Machine-learning estimates, not calculations

{"compound": "monoclinic ZrO2", "space_group": "P21/c", "system": "In on Zr's site next to S on O's site", "method": "ML-hybrid DFT (HSE06)", "remark": "shallow levels aren't counted", "(+3/+1) defect level above the top of the valence band [eV]": 1.7}
{"compound": "monoclinic HfO2", "space_group": "P21/c", "system": "Na atom occupying a Hf lattice site adjacent to a Re atom occupying a Hf lattice site", "method": "estimated hybrid DFT (HSE06)", "remark": "shallow levels aren't counted", "(+2/0) defect level above the top of the valence band [eV]": 0.87}
{"compound": "α-Al2O3", "space_group": "R-3c", "system": "Sr atom occupying an Al lattice site adjacent to a Cu interstitial defect", "method": "ML-hybrid DFT (HSE06)", "remark": "shallow levels aren't counted", "(+2/+1) defect level above the top of the valence band [eV]": 1.16}
{"compound": "beta-Ga2O3", "space_group": "C2/m", "system": "Si atom occupying a Ga lattice site adjacent to a Cr interstitial defect", "method": "surrogate hybrid DFT (HSE06)", "remark": "shallow levels aren't counted", "(+4/+3) defect level above the top of the valence band [eV]": 1.08}
{"compound": "GaN", "system": "F atom occupying a N lattice site adjacent to a Re atom occupying a Ga lattice site", "method": "ML-hybrid DFT (HSE06)", "remark": "shallow levels aren't counted", "(+5/+4) defect level above the top of the valence band [eV]": 0.09}
{"compound": "4H-SiC", "space_group": "P63mc", "system": "Be atom occupying a Si lattice site adjacent to a Bi atom occupying a C lattice site", "method": "estimated hybrid DFT (HSE06)", "remark": "shallow levels aren't counted", "(+2/+1) defect level above the top of the valence band [eV]": 0.16}
{"compound": "bixbyite In2O3", "space_group": "Ia-3", "system": "Li atom occupying an In lattice site adjacent to a vacant In site", "method": "estimated hybrid DFT (HSE06)", "remark": "shallow levels aren't counted", "(0/-1) defect level above the top of the valence band [eV]": 1.42}
{"compound": "bixbyite Y2O3", "system": "Mg atom occupying an Y lattice site adjacent to a H interstitial defect", "method": "ML-estimated hybrid DFT (HSE06)", "remark": "shallow levels aren't counted", "(+1/0) defect level above the top of the valence band [eV]": 0.64}
{"compound": "argutite (GeO2)", "system": "N atom occupying an O lattice site adjacent to a P atom occupying a Ge lattice site", "method": "ML-hybrid DFT (HSE06)", "remark": "shallow levels aren't counted", "(+6/+4) defect level above the top of the valence band [eV]": 0.12}
{"compound": "α-quartz SiO2", "space_group": "P3221", "system": "Zr atom occupying a Si lattice site adjacent to a N interstitial defect", "method": "estimated hybrid DFT (HSE06)", "remark": "shallow levels aren't counted", "(+1/0) defect level above the top of the valence band [eV]": 2.68}
{"compound": "β-Si3N4", "space_group": "P63/m", "system": "Mg on Si's site next to Sc on Si's site", "method": "ML-predicted hybrid DFT (HSE06)", "remark": "shallow levels aren't counted", "(+1/0) defect level above the top of the valence band [eV]": 0.29}
{"compound": "AlN", "system": "C atom occupying a N lattice site adjacent to a Fe atom occupying an Al lattice site", "method": "surrogate hybrid DFT (HSE06)", "remark": "shallow levels aren't counted", "(+1/0) defect level above the top of the valence band [eV]": 0.7}
{"compound": "2H-MoS2", "space_group": "P63/mmc", "system": "Cl on S's site next to interstitial Cr", "method": "ML-estimated hybrid DFT (HSE06)", "remark": "shallow levels aren't counted", "(+1/0) defect level above the top of the valence band [eV]": 1.23}
{"compound": "cubic BN", "system": "Al atom occupying a B lattice site adjacent to a S atom occupying a N lattice site", "method": "ML-predicted hybrid DFT (HSE06)", "remark": "shallow levels aren't counted", "(+1/-1) defect level above the top of the valence band [eV]": 5.79}
{"compound": "ZnO", "system": "Mg atom occupying a Zn lattice site adjacent to a Co interstitial defect", "method": "estimated hybrid DFT (HSE06)", "remark": "shallow levels aren't counted", "(+2/+1) defect level above the top of the valence band [eV]": 1.26}
{"compound": "CuAu-I ordered In0.5Ga0.5As", "space_group": "P-4m2", "system": "Fe atom occupying a Ga lattice site adjacent to a Ta atom occupying an In lattice site, an ordered alloy", "method": "ML-hybrid DFT (HSE06)", "remark": "shallow levels aren't counted", "(+1/0) defect level above the top of the valence band [eV]": 0.59}